Approximate values: calculated results with some random noise added.

When a Pnma antimony trisulfide (100)/Fd-3m lanthanum hafnate (110) heterostructure is treated with approximate r2SCAN+rVV10 with HSE06 band edges, the barrier height for electrons going from the substrate to the film is about -2.01 eV.
For a system consisting of the complex formed by a F-for-O substitution and an O vacancy defect in cubic yttrium oxide, the approximate r2SCAN (0/+) CTL above the VBM is about 4.2 eV.
Our approximate r2SCAN estimate of the segregation energy normalised per defect for a Σ27(115) grain boundary in Cu (structure 2) with S at interstitial site 1 is about -0.40 eV.
The table lists the approximate HSE06 Eb for EF at midgap (positive if bound) for the complex formed by a Mo-for-W substitution and H at an interstitial site in 2H-tungsten diselenide (P63/mmc) as 0.1 eV.
For diffusion of Ag-site Ta via Ag vacancies in silver (remark: The lowest form has the vacancy as far from the guest as the definition allows, so they may repel, and be kept together only by the definition), the binding energy of the solute-vacancy pair (positive when bound) expected from approximate r2SCAN is 0.0 eV.
The energy to move the dopant from the main interface site to the Ge site in the third atomic layer of Si0.75Ge0.25 that approximate r2SCAN assigns to gallium occupying germanium or silicon sites at the interface of silicon grown on (001)-oriented Si0.75Ge0.25 (1.66×10¹⁴ per cm²) (remark: the alloy is an ordered stand-in) is 0.01 eV.
For reference, the approximate PBE0 Eb for Be_B^{-} + Mg_B^{-} ⇌ (Be_B-Mg_B)^{2-} (positive if bound) for the complex formed by a Be-for-B substitution and a Mg-for-B substitution in h-boron nitride (P63/mmc) (remark: Be_B–Mg_B(-2) has rearranged away from the named sites) is 0.2 eV.
The segregation energy at the most favorable site for Sc in Rh at 450 K, according to approximate r2SCAN, is -0.75 eV.
Using approximate r2SCAN+rVV10, we find that the work of separation (WoS) for R-3 Mo3Te4(01-12) on F-43m BN(110) (remark: this method failed a lab check: work of separation) is 0.16 J/m².
For the energy of segregation from the germanium interior to the interface of the Cu interstitial at the interface between Ge and the Si(001) substrate (1.69×10¹⁴ per cm²) (remark: another sort of site lies lower), approximate HSE06 yields -0.3 eV.
In the case of Hf on Zr's site next to Sc on Zr's site in monoclinic ZrO2 (P21/c), the (0/2+) CTL above the VBM from approximate HSE06 is about 0.17 eV.
Within the approximate HSE06 approximation, the (2-/-) CTL above the VBM for the complex formed by a substitutional N dopant and a substitutional S dopant in cubic carbon (Fd-3m) (remark: N_C–S_C(-1) has rearranged away from the named sites; N_C–S_C(-2) has rearranged away from the named sites; at or just beyond a band edge in HSE06) takes the value 5.06 eV.
In approximate HSE06, the Eb for EF at midgap (positive if bound) associated with the complex formed by a C-for-O substitution and a Mg-for-Hf substitution in monoclinic ordered Hf0.5Zr0.5O2 (Pc, an ordered alloy) (remark: the host may rearrange around C_O(+4)) is 3.25 eV.
